# Surrogate-model predictions for real and hypothetical materials (not first-principles results)

When N on Se's site in Os2Si3Se3 (R-3) is calculated with ML-r2SCAN with HSE06 band edges (remark: further charges may be stable), the (0/-1) thermodynamic transition level above the valence band edge is 0.15 eV.
We ran ML-r2SCAN+rVV10 on TaSi2(10-10) on a MoSe2(0001) substrate (remark: this method failed a lab check) and found that its work of separation (WoS) is 1.00 J/m².
We ran ML-r2SCAN meta-GGA on YMg4In4Au4 (C2/m, No. 12) and found that its heat of formation is -0.51 eV per atom.
We ran ML-r2SCAN meta-GGA on the (123) facet of Ni5Mg6 (Immm, No. 71) and found that its electron work function is 4.04 eV.
When ZnFe8Sn3Rh10 (F-43m, No. 216) is calculated with ML-r2SCAN meta-GGA, the shear elastic modulus is 66 GPa.
When GdRhO3 (Pnma) (at 300 K) is calculated with ML-r2SCAN meta-GGA, the lattice thermal conductivity κ_pure of isotopically pure material is 6.4 W m-1 K-1.
We ran ML-HSE06+SOC on the In0.5625Al0.4375As0.125P0.875/GaAs heterojunction on a (110) GaAs substrate (remark: this method failed a lab check) and found that its conduction-band edge of the second layer above that of the first layer is -0.14 eV.
We ran ML-r2SCAN with HSE06 band edges on Ni2In3 on ZnO(10-10) (remark: this method failed a lab check) and found that its Φ_Bn is 0.07 eV.
When La2GeB2O8 (Pbcn, No. 60) is calculated with ML-r2SCAN meta-GGA, the effective hole mass is 6.0 m_0.
We ran ML-r2SCAN with HSE06 band edges on Co on Ta's site in BaTaF7 (Pa-3) (remark: further charges may be stable) and found that its (0/-1) thermodynamic transition level above the valence band edge is 2.75 eV.
When CdAl2GeN4 (Pmn21, No. 31) is calculated with ML-G0W0 with spin-orbit coupling, the estimated bandgap energy is 3.91 eV.
When Tl2HgGeTe4 (I-42m, No. 121) is calculated with ML-r2SCAN meta-GGA, the shear elastic modulus is 11.1 GPa.
When the (10-1) facet of Ag(O2)F (P21, No. 4) is calculated with ML-r2SCAN+rVV10, the specific surface energy is 0.35 J/m².
When the KTa0.25Nb0.75O3/NaSbO3 heterojunction on a (001) BiInO3 substrate is calculated with an ML model of a dielectric-dependent hybrid+SOC (remark: this method failed a lab check), the conduction-band edge of the second layer above that of the first layer is -0.94 eV.
When the (102) facet of Y2RhIr11Cu2B2 (P4mm, No. 99) is calculated with ML-r2SCAN meta-GGA, the specific surface energy is 2.31 J/m².
When a KO(110)/AlGaAs2(112) [zincblende (110)] junction is calculated with ML-r2SCAN+rVV10 with HSE06 band edges, the valence-band edge of the film above that of the substrate is -0.80 eV.
We ran ML-r2SCAN meta-GGA on the (101) facet of LaCo2Ga5 (Immm, No. 71) and found that its electron work function is 3.52 eV.
We ran ML-r2SCAN with HSE06's shift on amorphous Te56Mg38P6 oxide (remark: a learned potential made the glass; this method failed a lab check) and found that its estimated Tauc gap is 3.87 eV.
We ran ML-r2SCAN+rVV10 with HSE06 band edges on Ag(001) on ScN(001) (rock salt structure) and found that its Φ_Bn is -0.10 eV.
When PrCu3Ni5Ru2 (Fd-3m) is calculated with ML-r2SCAN meta-GGA, the ħω_p is 2.69 eV.
When KCdCl3 (Pnma, No. 62) is calculated with ML-HSE06 hybrid DFT, the estimated bandgap energy is 5.02 eV.
We ran ML-HSE06 hybrid DFT on the (102) surface of AlNb3Te8 (P21/c) (from the bulk band edges) and found that its valence band maximum below the vacuum level is 5.11 eV.
When cobalt-iron-molybdenum-niobium metallic glass (56 at.% Co, 30 at.% Fe, 10 at.% Mo and 4 at.% Nb) is calculated with ML-r2SCAN meta-GGA (remark: a learned potential made the glass), the formation energy per atom is 0.14 eV per atom.
When a-(Y0.77Al0.23)2O3 is calculated with ML-r2SCAN meta-GGA (remark: a learned potential made the glass), the static k value is 16.4.